Pnma CaSc2O4(100) on F-43m InP(100); ML-r2SCAN+rVV10 with HSE06 band edges; valence band offset (film relative to the substrate): -2.04 eV
I-42d CuInSe2(110) on Fm-3m Xe(111), fit 3; ML-r2SCAN+rVV10 with HSE06 band edges; valence band offset (film relative to the substrate): 2.86 eV
R-3 MgTiO3(01-12) on P2/c Lu2WO6(100); ML-r2SCAN+rVV10 with HSE06 band edges; valence band offset (film relative to the substrate): 0.40 eV
MoO₃(100) deposited on Ca₃BiN(100); ML-r2SCAN+rVV10 with HSE06 band edges; valence band offset (film relative to the substrate): -3.24 eV
TiNb₃O₆(112̄0) deposited on LaYO₃(110); ML-r2SCAN+rVV10 with HSE06 band edges; valence band offset (film relative to the substrate): 2.13 eV
TlCl(100) deposited on ScAl₃N₄(010) [wurtzite (11-20)]; ML-r2SCAN+rVV10 with HSE06 band edges; valence band offset (film relative to the substrate): 0.26 eV
BaWO₄(001) deposited on AlP(110); ML-r2SCAN+rVV10 with HSE06 band edges; valence band offset (film relative to the substrate): -3.44 eV
Pm-3m RbCaF3(100) on Cmme Pb2OClF(001); ML-r2SCAN+rVV10 with HSE06 band edges; valence band offset (film relative to the substrate): -2.27 eV